Estimates, from a fitted model

Table. ML-estimated volume per atom [Å³].
Ta2H6B2V2Cl8O 16.56
La3O4 16.88
Sn3GaNi5 14.96
triclinic Ti4MgDy2O12 (P-1) 11.47
AgRbSe 28.4
monoclinic Tb3Se2PO (C2/m) 23.1
Mg2Fe5P6O24 11.42
Ir2SnTm 17.84